ML estimates for materials that may not exist (not simulated directly).

Hf3Pb2N2 (R-3m), (10-14) surface
functional: ML-r²SCAN
work function: 3.72 eV

YW₇S₁₆ (P6̄m2)
functional: ML-HSE06+D3
predicted E_gap: 0.00 eV